Output of a DFT surrogate for known or invented materials (not simulated directly).

| Compound | Symmetry | System | Theory | Remark | Result |
|---|---|---|---|---|---|
| OsGe2 | Cmce | - | ML-HSE06, on the structure from r2SCAN | - | electronic permittivity in HSE06 18 |
| junction between CaSn0.5Ge0.5O3 and CaHfO3, pseudomorphic on SrTiO3(001) | - | - | an ML model of a dielectric-dependent hybrid + SOC | this method failed a lab check | electron barrier from the first layer into the second 2.4 eV |
| monolayer GeS on Td-MoTe2 | - | - | ML-r2SCAN+rVV10 with HSE06 band edges | this method failed a lab check | electron barrier 1.6 eV |
| chalcopyrite CuInTe2(110) on a tetragonal AlInAs2(100) [zincblende (110)] substrate | - | - | ML-r2SCAN+rVV10 with HSE06 band edges | - | valence offset (film less substrate) 0.3 eV |
| tetragonal Rh6Sn4Cu3Ga6Se3 | No. 123 | - | ML-r2SCAN | - | formation energy -0.4 eV/atom |
| TaCo2TePb4O12 | P21 | - | ML-r2SCAN | - | electron effective mass 0.8 m_e |
| melt-quenched amorphous (MgO)0.883(Bi2O3)0.117 | - | - | ML-r2SCAN with HSE06's shift | a learned potential made the glass; this method failed a lab check | predicted Tauc gap 3.4 eV |
| Ni2Pd9Ag | P4/mmm | - | ML-r2SCAN | - | predicted band gap 0.0 eV |
| Pr2Pt3 | Cmce | (010) surface | an ML model of the study of adsorption in HSE06+D4 (starting from r2SCAN's structures) | - | adsorption energy of CO by HSE06+D4 -1.9 eV |
| Ba11Mg6Zn3Ir3S18O8 | P-1 | - | ML-PBEsol+U | - | electronic permittivity 6.7 |
| tetragonal TiBe2Gd2O7 | No. 113 | - | ML-r2SCAN and HSE06 | - | electronic permittivity 3.8 |
| tetragonal BiLi3RbS4 | No. 87 | - | ML-HSEsol | - | electronic permittivity 4.8 |
| monoclinic Ga6Sr5Rb2Ge6As8 | No. 6 | - | ML-r2SCAN+rVV10 | - | hole mass 0.4 m_e |
| orthorhombic Ta3S2(010)/hexagonal BN(0001) stack | - | - | ML-r2SCAN+rVV10 with HSE06 band edges | this method failed a lab check | electron barrier 3.7 eV |
| AlN(000-1)–Mo3Ga interface | - | - | ML-r2SCAN with HSE06 band edges | this method failed a lab check | electron barrier 2.6 eV |
| cuprite Cu2O(110) with a hexagonal Si3N4(0001) overlayer | - | - | ML-r2SCAN+rVV10 | this method failed a lab check | work of separation 2.6 J/m² |